Machine-learning estimates, not calculations

With ML-estimated r2SCAN+rVV10, we obtain for the P-43m Cu3TaS4 (110)/R-3c Ga2O3 (01-12) interface a work of separation of 0.74 J/m².
With ML-estimated r2SCAN+rVV10, we obtain for the Fm-3m NbN (100)/P4/mmm CoPt (101) interface a work of separation of 2.76 J/m².